Approximate values from a learned model for possibly hypothetical materials.

ML-r2SCAN meta-GGA run on a-Al₂O₃–Al₃Ta interface, with 7 interfacial O atoms per nm² (remark: a learned potential made the glass) finished: ideal work of separation with unrelaxed surfaces = 2.20 J/m2
ML-r2SCAN meta-GGA run on a-ZrO₂–crystalline HfNbC₂ interface, with 4.5 interfacial O atoms per nm² (remark: a learned potential made the glass) finished: ideal work of separation with unrelaxed surfaces = 4.00 J/m2
ML-r2SCAN meta-GGA run on a-HfO₂–AuBa interface, with 7 interfacial O atoms per nm² (remark: a learned potential made the glass) finished: ideal work of separation with unrelaxed surfaces = 2.84 J/m2
ML-r2SCAN meta-GGA run on a-Al₂O₃–Lu₃Zn interface (remark: a learned potential made the glass) finished: ideal work of separation with unrelaxed surfaces = 3.99 J/m2